- LuIrO4 (space group C2/m): ML-r2SCAN meta-GGA (remark: without LO-TO splitting) highest zone-center phonon 747 cm-1